According to ML-r²SCAN with HSE06 band edges, a substitutional I impurity at the Te site in F2Sr2Te (space group I4/mmm) (remark: further charges may be stable) has a transition level above valence band (+1/0) of 2.97 eV.